P42/nmc ZrO2(100) on Pn-3m SiC2N4(110) by ML-r2SCAN+rVV10 (remark: this method failed a lab check) → work of separation 0.65 J/m²